Estimated by a model fitted to DFT

{"compound": "Fm-3m LaBi(100) on Pa-3 MgTe2(100)", "method": "ML-estimated r2SCAN+rVV10", "remark": "this method failed a lab check: work of separation", "work of interfacial separation [J/m2]": 0.62}